{"formula": "Pnma SrGd2O4(100) on P42/nmc ZrO2(101)", "xc": "ML-r2SCAN+rVV10 with HSE06 band edges", "remark": "4f levels left out", "VBM of SrGd2O4 relative to ZrO2 [eV]": 1.59}
{"formula": "spinel magnesium orthogermanate (110)/tetragonal copper indium diselenide (110) junction", "xc": "ML-r2SCAN+rVV10 with HSE06 band edges", "VBM of Mg2GeO4 relative to CuInSe2 [eV]": -2.96}
{"formula": "Cmcm La3TaO7(110) on I41/a CaWO4(112)", "xc": "ML-r2SCAN+rVV10 with HSE06 band edges", "VBM of La3TaO7 relative to CaWO4 [eV]": 1.79}
{"formula": "cubic germanium telluride (110)/cubic copper niobium selenide (100) junction", "xc": "ML-r2SCAN+rVV10 with HSE06 band edges", "VBM of GeTe relative to Cu3NbSe4 [eV]": 0.92}
{"formula": "rhombohedral strontium nitride iodide (0001)/cubic strontium titanate (110) junction", "xc": "ML-r2SCAN+rVV10 with HSE06 band edges", "VBM of Sr2NI relative to SrTiO3 [eV]": 1.05}
{"formula": "cubic sodium bromide (100)/rhombohedral cesium dichloroiodide (12-32) junction", "xc": "ML-r2SCAN+rVV10 with HSE06 band edges", "VBM of NaBr relative to CsICl2 [eV]": -0.11}
{"formula": "cubic zinc sulfide (100)/double perovskite tricalcium tungstate (001) junction", "xc": "ML-r2SCAN+rVV10 with HSE06 band edges", "VBM of ZnS relative to Ca3WO6 [eV]": 1.87}
{"formula": "cubic strontium titanate (100)/cubic zinc ferrite (100) junction", "xc": "ML-r2SCAN+rVV10 with HSE06 band edges", "VBM of SrTiO3 relative to ZnFe2O4 [eV]": 0.28}
{"formula": "cubic sodium chloride (100)/tetragonal strontium orthotitanate (001) junction", "xc": "ML-r2SCAN+rVV10 with HSE06 band edges", "VBM of NaCl relative to Sr2TiO4 [eV]": -1.70}
{"formula": "orthorhombic lead(II) oxide (100)/hexagonal gallium nitride (11-20) junction", "xc": "ML-r2SCAN+rVV10 with HSE06 band edges", "VBM of PbO relative to GaN [eV]": 0.13}
{"formula": "tetragonal hafnium oxide (001)/monoclinic lanthanum tantalate (100) junction", "xc": "ML-r2SCAN+rVV10 with HSE06 band edges", "VBM of HfO2 relative to LaTaO4 [eV]": -0.34}
{"formula": "trigonal lanthanum oxide (01-11)/tetragonal Ga2AsP(100) [zincblende (110)] junction, lattice match 2", "xc": "ML-r2SCAN+rVV10 with HSE06 band edges", "VBM of La2O3 relative to Ga2AsP [eV]": -2.72}